At the ML-BEEF-vdW, on RPBE's structures level, the Hf3 Ni4 Sb4 (100) surface (Pm) shows an E<sub>ads</sub>(Cl) from BEEF-vdW of -2.1 eV. At the ML-RPBE level, the B4 C1 Pd5 (0001) surface (R-3m) shows a H adsorption energy (RPBE) of -0.2 eV. At the ML-RPBE level, the (001) surface of Mo10Ru15Ir14Au21 (C2/m) shows a H adsorption energy (RPBE) of 0.2 eV. At the ML model of the study of adsorption in HSE06 (starting from r2SCAN's structures) level, the (100) surface of Li4TiSiPb2O8 (P21) shows a HSE06 adsorption energy of H of 0.4 eV. According to ML-r2SCAN, the N8 Sc3 Zr5 (01-15) surface (R-3m) has an E<sub>ads</sub>(N) from r2SCAN of 0.4 eV. At the ML-BEEF-vdW, on RPBE's structures level, the In1 Nb6 Sn1 (011) surface (Amm2) shows an E<sub>ads</sub>(H) from BEEF-vdW of -0.9 eV. At the ML model of the study of adsorption in HSE06+D4 (starting from r2SCAN+rVV10's structures) level, the Co1 Fe1 Li4 S4 (10-12) surface (P3m1) shows an energy of adsorption of CO from the D4-corrected HSE06 hybrid functional of -0.8 eV. At the ML-r2SCAN level, the Ba1 Ir3 O15 Y5 (101) surface (Fmmm) shows an energy of adsorption of CH<sub>3</sub> (r²SCAN meta-GGA) of -0.3 eV.